# Machine-learning estimates for possibly hypothetical materials

Ba1 F5 Ga1 in P21/c, F vacancy
functional: ML-r2SCAN with HSE06 band edges
remark: further charges may be stable
(−1/0) CTL above the VBM: 6.42 eV

Ca5 Cl12 Pb1 in C2/c
functional: ML-r2SCAN+rVV10
valence-band hole effective mass: 4.1 mₑ

Bi8 Mn4 Y1 in I4/mmm
functional: ML-r2SCAN meta-GGA
estimated bandgap: 0.00 eV

CoRuCu in P21/c, (001) surface
functional: ML-r2SCAN meta-GGA
E_surf: 1.92 J/m2

C10H12BrNO4 in P-1
functional: ML-r2SCAN meta-GGA
ΔHf: -0.31 eV per atom

F1 Zn1 in Fm-3m
functional: ML-r2SCAN meta-GGA
ΔHf: -1.69 eV per atom

Ga-Te-Se glass (41 at.% Te and 13 at.% Se, balance Ga)
functional: ML-r2SCAN+rVV10
remark: a learned potential made the glass
formation energy per atom: -0.35 eV per atom

Cs1 Cu1 F3 in P4/mbm
functional: ML-HSE06 hybrid DFT
high-frequency dielectric constant: 2.53

La0.5Bi0.5Ga0.25Sc0.75O3–SrSnO3 heterointerface, (001) orientation, at the in-plane lattice constant of SrZr0.5Hf0.5O3
functional: an ML model of a dielectric-dependent hybrid + SOC
remark: this method failed a lab check
conduction band offset Ec(SrSnO3) − Ec(La0.5Bi0.5Ga0.25Sc0.75O3): -0.97 eV

Ac1 Cl2 O3 Rb1 Zn2 in R32, Zn vacancy, growth conditions giving the lowest defect formation energy
functional: ML-r2SCAN with HSE06 band edges
remark: further charges may be stable
formation energy (EF = Eg/2): 2.42 eV

H2C4S3NF in P21/m
functional: ML-r2SCAN+rVV10
valence-band hole effective mass: 2.48 mₑ

SrFe2PAu3 in R-3
functional: ML-r2SCAN meta-GGA
estimated bandgap: 0.00 eV